Pb21 Sn3 Sr2 (Pm, #6)
functional: ML-r2SCAN
second-order elastic constant C66: 14.4 GPa

Cr1 Fe1 Ge2 O12 S2 (P4₂nm, #102)
functional: ML-r²SCAN+U
band-gap shift per unit pressure: 17 meV/GPa